Estimates, from a fitted model

compound | ML-estimated bandgap [eV]
BiOBr₀.₆₈I₀.₃₂ (space group P4/nmm, no. 129), 1.96
Mg₀.₈₅Sc₀.₁₅HO₂, 5.29
AgBSe₂, 2.78
In₂Bi₃S₇I, 1.56
Tl₄PbO₃ (thallium lead oxide), 1.40
CaCu₃Si₄O₁₂, 2.92
gold triiodide (AuI₃) (space group R-3, no. 148), 0.95
Zn₀.₀₁Al₀.₉₉As₀.₉₈Se₀.₀₂, 2.22
Ge₀.₆Sn₀.₄S (space group Pnma, no. 62), 1.38
Au₆PBrO₅, 1.93
ZnIn₂Se₂.₉₉Te₁.₀₁, 1.72
Rb₂Nd₂Zr₃O₁₀ (rubidium neodymium zirconium oxide), 4.86
P₀.₉Ta₀.₁Se, 1.76
Ti0.8Si0.2O2, 3.25
Zr₀.₉₂Ba₀.₀₈O₂ (zirconium barium oxide), 5.25
PbSbO₂N, 1.87